According to ML-r²SCAN, amorphous Se0.49Si0.3Ge0.21 (remark: a learned potential made the glass) has a DC dielectric constant of 11.
According to ML-r2SCAN+rVV10, monolayer ZrS2 on Mg(10-10) has a rigid work of separation of 1.1 J/m².